All values below are estimates from a machine-learned model of what the named method would give, not calculations or measurements. Some random noise has been added.

ML-estimated r2SCAN+rVV10 | the Sr(111)/W-ended tungsten carbide-type WC(0001) stack with C at 10.3 atoms per nm² between the layers (remark: this method has passed no lab check, and failed one on pairs that react) | relaxed work of adhesion | 3.14 J/m2
In ML-estimated r2SCAN, the impurity-modified work of separation associated with Ru(0001) in contact with γ-LiAlO2-type LiAlO2(100) across an interface containing 8.3 Cl atoms per square nanometre (remark: not checked against measurements) is 0.1 J/m2.
ML-estimated r2SCAN+rVV10 relaxed work of separation for the AgMg(110)-on-MoB(112) (α-MoB structure) interface carrying Si at a dose of 1.1e15 cm^-2 (remark: this method has passed no lab check, and failed one on pairs that react): about 1.62 J/m2.
When Co(0001) bonded to N-ended MoN(11-20) (δ-MoN structure) with 8.1e14 atoms/cm² of O in between (remark: not checked against measurements) is treated with ML-estimated r2SCAN, the interfacial work of separation (both surfaces relaxed, impurity retained by the one that binds it more strongly) is about 0.9 J/m2.
Checked the ML-estimated r2SCAN relaxed work of separation for the Au(111)/Pd-ended delafossite-type PdCoO2(0001) stack with a sheet density of 1.0e15 N atoms per cm² between the layers (remark: not checked against measurements) and got about 0.4 J/m².
We consider the Co(0001)-on-baddeleyite-type ZrO2(001) interface carrying O at a coverage of 0.40 ML (remark: this method failed a lab check: a work of adhesion's change between two substrates), for which the ML-estimated r2SCAN+rVV10 work of separation after relaxation is 0.9 J/m².
Checked the ML-estimated r2SCAN interfacial work of separation (both surfaces relaxed, impurity retained by the one that binds it more strongly) for TiN(001) on FeSi-type CoSi(001) with C at 0.17 monolayer coverage where the two meet (remark: not checked against measurements) and got 1.1 J/m2.
In this work, the relaxed adhesion energy (work per area to split the interface, minimized over which surface keeps the impurity) for Mo(110) bonded to B-ended TiB2(0001) (aluminium diboride structure) with 3.9 Cl atoms per square nanometre in between (remark: not checked against measurements) at the ML-estimated r2SCAN level is about 0.8 J/m².
According to ML-estimated r2SCAN+rVV10, the relaxed work of separation (cost per unit area of detaching the film, with the impurity on the more favourable face) for Nb(110) on HfSi(210) (FeB structure) with 11.3 atoms of F per square nanometre where the two meet (remark: this method has passed no lab check, and failed one on pairs that react) equals about 1.0 J/m².
If you need the relaxed separation work for an overlayer of Rh(001) on HfO2(-111) (baddeleyite structure) with H at 13.7 atoms per nm² at the buried interface (remark: not checked against measurements), ML-estimated r2SCAN gives 0.50 J/m2.
For an interface holding Cl impurities at 6.1e14 cm⁻² between NiAl(110) and WSi2(001) (molybdenum disilicide structure) (remark: this method has passed no lab check, and failed one on pairs that react), the work of separation expected from ML-estimated r2SCAN+rVV10 is 0.46 J/m².
For the relaxed work of separation (cost per unit area of detaching the film, with the impurity on the more favourable face) of Pd2Si(11-21) (Fe2P structure) covered first with N at a coverage of 1.00 ML and then with Sn(100) (remark: not checked against measurements), ML-estimated r2SCAN yields 0.5 J/m2.
Checked the ML-estimated r2SCAN+rVV10 work of separation after relaxation for an overlayer of Mg(0001) on B-ended aluminium diboride-type MgB2(0001) with 12.3 atoms/nm² of Si at the buried interface (remark: this method has passed no lab check, and failed one on pairs that react) and got 1.4 J/m2.
For a system consisting of CoAl(110) on C54-type TiSi2(111) with Al at 6.7 atoms per nm² trapped beneath the film (remark: this method has passed no lab check, and failed one on pairs that react), the ML-estimated r2SCAN+rVV10 work of separation is 2.8 J/m2.
Modelling the In(101)/N-ended tungsten carbide-type TaN(0001) stack with N at a coverage of 3/4 ML between the layers (remark: not checked against measurements) with ML-estimated r2SCAN, one finds that the relaxed work of separation (impurity left on the energetically preferred surface) is 1.3 J/m2.
Estimated relaxed separation work (lower of the values for leaving the impurity on the film or on the substrate) for Na(110) in contact with baddeleyite-type ZrO2(111) across an interface containing 1.4e15 N atoms per square centimetre (remark: this method failed a lab check: a work of adhesion's change between two substrates) (ML-estimated r2SCAN+rVV10): 0.6 J/m².
Result for Cu3Au(111) on C49-type TiSi2(111) with 1.3e15 atoms/cm² of B where the two meet (remark: this method has passed no lab check, and failed one on pairs that react), ML-estimated r2SCAN+rVV10 level, relaxed interfacial work of separation: 2.1 J/m².
